## Mg2Nb3 in P4/mmm, no. 123, (1 1 3)-oriented surface
ML-DFT-r2SCAN results
work function: 3.80 eV

## Cr10OsSb5 in I422, no. 97, (2 1 0)-oriented surface
ML-DFT-r2SCAN results
work function: 4.26 eV

## HfPt3 in P6/mmm, no. 191, (10-11)-oriented surface
ML-r2SCAN+rVV10 results
work function: 4.94 eV

## B2CeRu2 in Fddd, no. 70, (1 1 0)-oriented surface
ML-DFT-r2SCAN results
work function: 4.16 eV